Predictions of a model fitted to DFT

According to ML-r2SCAN, Li2 O4 W1 (space group C2) has a low-frequency dielectric constant of 12.9.
According to ML-r²SCAN+U, Gd3MoO7 (space group P212121) (at 300 K) has a phonon thermal conductivity of the isotopically pure crystal of 2.10 W/(m K).
According to ML-PBEsol, Hf3 S12 Sc4 (space group P-1) has a shear modulus of 32.0 GPa.
At the ML-HSE06 level, Ag1 P2(001) surface (space group C2/c) (from the bulk band edges) shows a VBM depth below vacuum of 5.06 eV.
According to ML-r2SCAN, Ba4 C9 Ca1 Sr1 (space group P-42m) has a CBM effective mass of 0.68 mₑ.
At the ML-r2SCAN level, amorphous SiO2/HfO2 with an oxide layer of 75% Ge and 25% Sr (remark: a learned potential made the glass; this method failed a lab check; the HfO2 is largely crystalline) shows a threshold voltage shift ΔVth of -0.407 V.
At the ML-r2SCAN level, Ca1 O11 Sr3 Ta4 (space group P4/mmm) shows a K0 of 188 GPa.
According to ML-r²SCAN with HSE06 band edges, Lu_Sc in Lu15 O24 Sc1 (space group C2) (remark: further charges may be stable) has a (0/−) CTL above the VBM of 5.45 eV.